At the ML-DFT-r2SCAN level, the (10-17) surface of Y-Ru-Ir compound Y2Ru3Ir [R-3m] shows a surface energy of 2.10 J m-2. According to ML-r²SCAN+rVV10, the Nb2Se3 bilayer (remark: this method failed a lab check) has a reversible work of separation per unit interface area of 0.373 J m-2. At the ML-r²SCAN+rVV10 with HSE06 band edges level, monolayer WS2 on TiS2 (remark: this method failed a lab check) shows a φ_Bn of 1.90 eV. At the ML-r²SCAN on a learned potential's paths level, iron diffusion via vacancies in iron [P6_3/mmc] (path: the easiest) shows a migration energy of 0.61 eV. At the ML-r²SCAN with HSE06 band edges level, the Ni2In3/InAlAs2 (001) contact (remark: this method failed a lab check) shows a φ_Bn of 0.60 eV. At the ML-DFT-r2SCAN level, the (010) surface of strontium magnesium tungstate [P2_1/c] (from the bulk band edges) shows an ionization potential of 6.83 eV. According to ML-r²SCAN+rVV10, silver magnesium tin telluride (Ag2MgSnTe4) [I-4] (at a temperature of 300 K) has a lattice contribution to thermal conductivity in the isotopically pure limit of 1.03 W/m-K. According to ML-HSE06 + SOC, a Si1−xGex (x = 0.875)/Si0.40625Ge0.53125Sn0.0625 heterostructure, pseudomorphic on Si0.5Ge0.5(001) (remark: this method failed a lab check) has a CBO (Si0.40625Ge0.53125Sn0.0625 − Si0.125Ge0.875) of -0.15 eV. At the ML-DFT-HSE06 level, melt-quenched amorphous Mg0.53Ge0.26Ta0.16Y0.05O1.53 (remark: a learned potential made the glass) shows a predicted band gap including tail states of 4.90 eV. At the ML-r²SCAN+rVV10 level, lanthanum copper antimonide (LaCuSb2) [I4/mmm] shows a ΔH_f of -0.83 eV per atom. At the ML-DFT-HSE06 level, PbRh2(SeO3)4 [P1] shows a predicted E_g of 3.06 eV. According to ML-DFT-r2SCAN, CdAl2Te4 [Pc] has an electronic dielectric permittivity ε_el (r2SCAN meta-GGA) of 6.98. At the ML-DFT-HSE06 level, Ba3Ta2O7 [I4/mmm] shows a predicted E_g of 0.00 eV. At the ML model of the study of a defect (r²SCAN, against HSE06's band edges) level, a lithium interstitial defect in potassium iridium oxide (K6Ir2O9) [Cm] (remark: further charges may be stable) shows an E_f(defect) at E_F = (E_V + E_C)/2 for the most favorable chemical potentials of 0.24 eV. At the ML-r²SCAN+rVV10 level, amorphous Si88Zr12 oxynitride with 66% N (remark: a learned potential made the glass) shows a modulus of elasticity in tension of 183 GPa. At the ML-DFT-r2SCAN level, a-Fe0.77Co0.18C0.05 (remark: a learned potential made the glass; the modulus is about 15% above a fully relaxed glass's) shows a modulus of elasticity in tension of 153 GPa. According to ML-r²SCAN+rVV10, the (310) surface of zirconium platinum oxide (Zr3PtO) [Pm-3m] has a surface energy of 2.02 J m-2. At the ML-DFT-r2SCAN level, melt-quenched amorphous B0.57Al0.39Sr0.04O1.48 (remark: a learned potential made the glass) shows a dielectric constant κ (static) of 5.57. According to ML-r²SCAN, quasi-harmonic to first order, magnesium chromium cobalt phosphide (Mg3Cr2Co8P10) [P4/m] has an α_V/3 at 300 K (r2SCAN) of 10.8 10⁻⁶/K. According to ML-DFT-r2SCAN, a-SiO2/SnO_x/a-HfO2 (remark: a learned potential made the glass; this method failed a lab check; the HfO2 is largely crystalline) has a V_th shift of -0.016 V. At the ML-r²SCAN+rVV10 level, the Pm-3m Pd3Sn (100)/F-43m BAs (100) interface, coincidence cell 2 (remark: this method failed a lab check) shows a work of separation (WoS) of 3.07 J m-2. According to ML-r²SCAN+rVV10, magnesium tin bromide (Mg2SnBr6) [P-31m] has a ΔH_f of -1.40 eV per atom. At the ML-r²SCAN+rVV10 level, melt-quenched amorphous B0.56Si0.33Hf0.11O1.72 (remark: a learned potential made the glass) shows a mass density of 2.75 g cm⁻³. At the ML-r²SCAN+rVV10 level, melt-quenched amorphous Si0.55B0.3Al0.15O1.77 (remark: a learned potential made the glass) shows a mass density of 2.15 g cm⁻³.